1. amorphous Si57B34Ba9 oxide: ML-DFT-r2SCAN (remark: a learned potential made the glass) ε(0) 4.85
2. In impurity in Pt at T = 650 K: ML-DFT-r2SCAN grain boundary segregation free energy -0.17 eV
3. LuMg(100)/CdAs$_{2}$O$_{6}$(10$\bar{1}$0) interface, coincidence cell 2: ML-r²SCAN+rVV10 with HSE06 band edges (remark: this method failed a lab check) electron injection barrier 0.06 eV
4. Ag(111) on NaTaO$_{3}$(001): ML-r²SCAN+rVV10 with HSE06 band edges electron injection barrier 0.27 eV
5. In$_{5}$Fe$_{4}$Ru (P4/mmm): ML-DFT-r2SCAN plasma frequency 2.73 eV
6. Bi3InO6 (R-3): ML-DFT-r2SCAN m$_{e}$* 1.06 mₑ
7. non-crystalline Te–Nb–Zr–O (14.3 at.% Te, 9.2 at.% Nb, 8.3 at.% Zr and 68.2 at.% O): ML-r²SCAN+rVV10 (remark: a learned potential made the glass) tensile modulus 65 GPa
8. RhMgGe$_{4}$ (I4/mcm), interchange of one Ge atom and one Rh atom, charge: 0: ML-DFT-r2SCAN E$_{f}$ (close antisite pair) 1.53 eV
9. SrPtZn4 (P-6m2): ML-DFT-r2SCAN shear modulus 31.2 GPa
10. MgHf2Co4Ga (R-3m): ML-DFT-r2SCAN ΔH$_{f}$ -0.29 eV per atom
11. crystalline MoRhP$_{2}$ gate electrode on a-HfO$_{2}$: ML-DFT-r2SCAN (remark: a learned potential made the glass; this method failed a lab check) effective work function 4.43 eV
12. Rh(111) on MgTiO$_{3}$(10$\bar{1}$4): ML-r²SCAN+rVV10 (remark: this method failed a lab check) reversible work per unit area to separate the interface into two free surfaces 1.26 J/m²
13. Y3In5O12 (Ia-3d), interstitial In: ML-DD-RSH-CAM (remark: further charges may be stable) (+/0) charge transition level above the VBM 4.83 eV
14. monolayer MoS2 on Zr(10-10): ML-r²SCAN+rVV10 energy per unit area to separate the interface into unrelaxed slabs 3.11 J/m²
15. gugiaite (BeCa$_{2}$Si$_{2}$O$_{7}$): ML-r²SCAN+rVV10 ΔH$_{f}$ -3.27 eV per atom
16. Ca$_{3}$Li$_{5}$Cs$_{8}$Te$_{8}$ (P$\bar{4}$m2): ML-HSE06+D3 estimated electronic band gap 0.26 eV
17. Al$_{2}$ZnAs$_{2}$S (Cmc2$_{1}$): ML-r²SCAN, without spin-orbit coupling, over all directions m$_{e}$* 0.32 mₑ
18. RbSb$_{2}$Se$_{4}$ (P$\bar{1}$), (10$\bar{1}$) surface: ML-RPBE RPBE ΔE$_{ads}$(*O) 1.46 eV
19. ThCu$_{2}$Ba$_{2}$Se$_{5}$ (C2/m): ML-r²SCAN+rVV10 average lattice thermal conductivity κ$_{L}$ at 300 K without isotope scattering (Boltzmann transport equation, r2SCAN) 1.82 W m⁻¹ K⁻¹
20. La3AuGe (P-1), (103) surface: ML-DFT-r2SCAN work function 2.91 eV
21. 1L MoSe$_{2}$–a-Ho$_{0.7}$Be$_{0.3}$O$_{1.35}$ interface: ML-r²SCAN with hybrid band edges (remark: a learned potential made the glass; this method failed a lab check; 4f levels left out) conduction-edge offset (Ho$_{0.7}$Be$_{0.3}$O$_{1.35}$ relative to MoSe$_{2}$) 3.10 eV
22. Pt$_{5}$Mn$_{2}$Li (Cmmm), (021) surface: ML-DFT-r2SCAN work function 4.38 eV
23. TiRu on GaN(10$\bar{1}$0): ML-DFT-r2SCAN γ$_{int}$ 1.36 J/m²
24. TiNi on O-terminated diamond(001): ML-r²SCAN with HSE06 band edges (remark: this method failed a lab check) electron injection barrier 2.90 eV
25. non-crystalline SnGeTe (atomic ratio Sn:Ge:Te = 22:33:45): ML-r²SCAN with HSE06's shift (remark: a learned potential made the glass; this method failed a lab check) estimated Tauc optical gap 0.33 eV
26. RbK2GaSb2O6 (P-3): ML-r²SCAN+rVV10 estimated electronic band gap 3.25 eV
27. Sb$_{2}$S$_{3}$ (C2/m), S diffusing interstitially, path: the easiest: ML-HSE06 on a learned potential's paths diffusion barrier 0.57 eV
28. ZnSnAs$_{2}$(110)/Cu(100) stack, coincidence cell 3: ML-r²SCAN+rVV10 (remark: this method failed a lab check) work per unit area to separate the interface into two free surfaces 1.87 J/m²
29. non-crystalline Ga–Sn–Ba–O (17.3 at.% Ga, 14.6 at.% Sn, 6.5 at.% Ba and 61.6 at.% O): ML-r²SCAN with HSE06's shift (remark: a learned potential made the glass; this method failed a lab check) estimated Tauc optical gap 2.95 eV
30. Ga$_{3}$Ag$_{4}$Mg (C2/m): ML-DFT-r2SCAN intrinsic resistivity at 300 K 11.8 micro-ohm cm
31. Ru3Pt2 (R3m), (11-20) surface: an ML model of the study of adsorption in HSE06+D4 (starting from r²SCAN+rVV10's structures) ΔE$_{ads}$(CO) at the HSE06-D4 level -2.38 eV
32. Pb$_{7}$GeTe$_{8}$ (Fm$\bar{3}$m), (111) surface: ML-DFT-r2SCAN H adsorption energy (r2SCAN) 0.74 eV